Q: What does ML-DFT-HSE06 give for Sr2Zr3O8 (C2/m)?
A: The high-frequency relative permittivity is 3.5.

Q: What does ML-DFT-HSE06 give for Pr3NTe3 (C2/m)?
A: The high-frequency relative permittivity is 8.

Task: estimate the ML-r2SCAN and r2SCAN+rVV10 result for Ge2SiS4 (P21/c).
Answer: high-frequency relative permittivity 6.1

Q: What does ML-DFT-r2SCAN give for CaIn2SiO6 (Cc)?
A: The high-frequency relative permittivity is 3.5.